a PbTiO$_{3}$/La$_{0.5}$Y$_{0.5}$Al$_{0.75}$Ga$_{0.25}$O$_{3}$ heterostructure grown on Ca$_{0.5}$Pb$_{0.5}$Zr$_{0.5}$Ge$_{0.5}$O$_{3}$(001) was studied in an ML model of a dielectric-dependent hybrid + spin-orbit coupling (remark: this method failed a lab check), where its electron barrier from the first layer into the second equals 3.13 eV.
CsBa2InO5 in Immm was studied in ML-DFT-r2SCAN, where its estimated band gap equals 2.42 eV.
Within ML-DFT-r2SCAN, Te$_{87}$As$_{7}$Sb$_{6}$ glass (remark: a learned potential made the glass) is found to have a static dielectric constant of 39.6.
Hf$_{0.82}$Sc$_{0.18}$O$_{x}$N$_{y}$ glass (N/(N+O) = 0.26) was studied in ML-r2SCAN+rVV10 (remark: a learned potential made the glass), where its formation energy equals -3.20 eV/atom.
Within ML-r2SCAN+rVV10, Te$_{0.61}$Ti$_{0.39}$O$_{2}$ glass (remark: a learned potential made the glass) is found to have a formation energy of -1.93 eV/atom.
Interstitial As (As$_{i}$) diffusion in ordered YSb$_{0.5}$As$_{0.5}$ in P-4m2 (path: the easiest) was studied in ML-r2SCAN+rVV10 on a learned potential's paths, where its migration barrier equals 0.78 eV.
amorphous SiO2/HfO2 with an oxide layer of Ce, at 3.6×10¹⁴ cations/cm² was studied in ML-DFT-r2SCAN (remark: a learned potential made the glass; this method failed a lab check; the HfO2 is largely crystalline), where its threshold shift equals -0.486 V.
MgSi$_{4}$Ni$_{4}$Mo$_{4}$O$_{22}$ in R3 was studied in ML-DFT-HSE06, where its estimated band gap equals 1.96 eV.
Within ML-r2SCAN+rVV10, BL GaO(OH) (remark: this method failed a lab check) is found to have a work of separation of 0.821 J/m².
Within ML-r2SCAN+rVV10, Ta$_{2}$O$_{5}$-doped SiO$_{2}$ glass (7 mol% Ta$_{2}$O$_{5}$) (remark: a learned potential made the glass) is found to have a density of 2.92 g/cm³.
Within ML-RPBE, the (01-12) surface of Sc-Au-Al compound ScAu$_{3}$Al$_{7}$ in R-3c is found to have an adsorption energy of N by RPBE of -1.07 eV.
Within an ML model of a dielectric-dependent hybrid + spin-orbit coupling, β-In0.25Ga1.75O3/β-Al0.75Ga1.25O3 on β-Al0.75In0.25GaO3(010) (remark: this method failed a lab check) is found to have an electron barrier from the first layer into the second of 1.02 eV.
Within ML-r2SCAN+rVV10, Sb$_{46}$Ta$_{36}$S$_{12}$Se$_{6}$ glass (remark: a learned potential made the glass) is found to have a Young's modulus of 61 GPa.
Ta2C on ZnS(001) was studied in ML-r2SCAN with HSE06 band edges (remark: this method failed a lab check), where its electron barrier equals 0.95 eV.
Within ML-DFT-HSE06, calcium gallium scandium oxide (Ca$_{2}$GaScO$_{5}$) in Ima2 is found to have an estimated band gap of 4.67 eV.
Within an ML model of a dielectric-dependent hybrid + spin-orbit coupling, β-Al0.5In0.25Ga1.25O3/β-Al1.25In0.25Ga0.5O3 on β-Al1.25Ga0.75O3(001) (remark: this method failed a lab check) is found to have an electron barrier from the first layer into the second of 0.51 eV.
Within ML-DFT-r2SCAN, hafnium vanadium carbide (Hf$_{7}$VC$_{8}$) in Fm-3m is found to have a mean linear thermal expansion at 300 K of 6.4 ppm/K.
Se$_{75}$Ga$_{9}$Ge$_{8}$S$_{8}$ glass was studied in ML-r2SCAN+D3 (remark: a learned potential made the glass), where its formation energy equals -0.12 eV/atom.
CaBeBCN in P4/mbm was studied in ML-r2SCAN, quasi-harmonic to first order, where its mean linear thermal expansion at 300 K by r2SCAN equals 8.3 10⁻⁶/K.
Within ML-r2SCAN+rVV10, rubidium tantalum oxide (Rb$_{3}$TaO) in Pm-3m is found to have an estimated band gap of 0.00 eV.
Within ML-DFT-r2SCAN, rubidium magnesium arsenide (RbMgAs) in Pnma (remark: without LO-TO splitting) is found to have a highest zone-center phonon of 286 cm⁻¹.
Si$_{0.6}$Al$_{0.32}$B$_{0.08}$O$_{x}$N$_{y}$ glass (N/(N+O) = 0.49) was studied in ML-r2SCAN+rVV10 (remark: a learned potential made the glass), where its formation energy equals -2.00 eV/atom.
barium aluminum vanadium oxide (BaAl$_{8}$V$_{4}$O$_{17}$) in P2$_{1}$2$_{1}$2$_{1}$ was studied in ML-PBEsol+U, on the structure from r2SCAN, where its electronic permittivity equals 3.92.
Within ML-r2SCAN+rVV10, S$_{79}$Ga$_{15}$Sb$_{6}$ glass (remark: a learned potential made the glass) is found to have a Young's modulus of 18.2 GPa.
The (01-18) surface of Ni-Ga compound Ni$_{3}$Ga$_{2}$ in R-3m was studied in ML-DFT-r2SCAN, where its surface energy equals 1.58 J/m².
Within ML-r2SCAN+rVV10, litharge-type SnO(001) covered by TiAl(101) (remark: this method failed a lab check) is found to have a work of separation of 1.09 J/m².
The (0001) surface of niobium hafnium sulfide (Nb$_{4}$Hf$_{3}$S) in P-6m2 was studied in ML-DFT-PBEsol, where its work function equals 4.46 eV.
zinc manganese tungsten nitride (Zn$_{2}$MnWN$_{4}$) in I-42m was studied in ML-HSEsol, where its estimated band gap equals 2.37 eV.
Within ML-r2SCAN with HSE06 band edges, Pb on ZnO(0001) (remark: this method failed a lab check) is found to have an electron barrier of -0.36 eV.
Within ML-DFT-r2SCAN, Li4Ge2Ir3 in P6/mmm (remark: without LO-TO splitting) is found to have a highest zone-center phonon of 459 cm⁻¹.
ordered SnS$_{0.2}$Se$_{0.8}$(110) surface in I4 (from the bulk band edges) was studied in ML-r2SCAN+rVV10, where its ionization energy equals 4.31 eV.
Within ML-r2SCAN+rVV10, a v$_{Mg}^{×}$ center in yttrium magnesium aluminum sulfide (YMgAlS$_{4}$) in Imma (magnesium chemical potential at its upper limit) is found to have a formation energy of 6.01 eV.